Surrogate-model predictions

We ran ML-predicted HSE06 on a nearest-neighbor pair of a lithium interstitial and yttrium in place of one aluminum atom in θ-Al2O3 and found that its complex binding energy, Y_Al(0) + Li_i(+1) → Y_Al–Li_i(+1) is 0.14 eV. We ran ML-predicted HSE06 on the nearest-neighbour configuration of an interstitial C atom and Nb on the Hf sublattice in monoclinic HfO2 (P21/c) and found that its complex binding energy, Nb_Hf(0) + C_i(-2) → Nb_Hf–C_i(-2) is 0.75 eV. We ran surrogate HSE06 on the F_O-Ga_i complex in beta-Ga2O3 (C2/m) and found that its binding energy associated with F_O(+1) + Ga_i(+1) + 2 e⁻ → F_O–Ga_i(0) is 0.32 eV. We ran estimated HSE06 on substitutional B on the Si site and Se at a site normally held by Si side by side in 4H-SiC and found that its binding energy when E_F lies at the valence band's top is 0.77 eV. We ran ML-predicted HSE06 on a complex of a vanadium substitutional and a F substitutional in germanium-I and found that its binding energy of the complex (energy cost of separating the pair) for F<sub>Ge</sub><sup>0</sup> + vanadium<sub>Ge</sub><sup>1-</sup> ⇌ (F<sub>Ge</sub>-vanadium<sub>Ge</sub>)<sup>1-</sup> is 1.46 eV. When a complex of a Ca atom occupying a Zr site and the Zr vacancy in monoclinic ZrO2 (P21/c) is calculated with ML-HSE06, the pair binding energy for a Fermi level at mid-gap is -0.92 eV. When interstitial Fe beside Zn substituting for Ga in wurtzite GaN is calculated with surrogate HSE06, the fixed-charge binding energy for Zn_Ga(-1) + Fe_i(+2) → Zn_Ga–Fe_i(+1) is 1.55 eV.